# A fitted model's guesses for real and hypothetical materials (not first-principles results)

With ML-r²SCANh, we obtain for triclinic Ag2V2O7 (P-1) a net moment of 0.000 μB/atom.
With ML-r²SCAN+rVV10, we obtain for trigonal In2SiF6 (P-3m1) a net moment of 0.000 μB/atom.
Calculations on rhombohedral La6YBiO12 (R-3) with ML-r²SCAN+rVV10 yield a net moment of 0.000 μB/atom.
Calculations on Sr2CdO2Br2 (C2/m) with ML-r2SCAN meta-GGA yield a net moment of 0.000 μB/atom.